Estimates, from a fitted model

Columns: ML-estimated energy gap [eV]; ML-estimated melting point [K]
C<sub>16</sub>H<sub>22</sub>Br<sub>6</sub>F<sub>2</sub>Ag<sub>2</sub>Ni (P-1) is 2.08 463
K0.97Na0.03LaSiSe4 is 2.92 1240
MgZn<sub>2</sub>N<sub>2</sub> is 1.90 1578
Cu<sub>3</sub>Sb<sub>0.7</sub>Ge<sub>0.3</sub>Se<sub>4</sub> is 0.53 922
KLaSiS4 is 3.86 1355
MgGeSb<sub>2</sub> is 0.88 771
AgZn<sub>2</sub>GaS<sub>4</sub> is 2.81 1466
B<sub>3</sub>Ge<sub>3</sub>NO<sub>10</sub> is 5.17 1187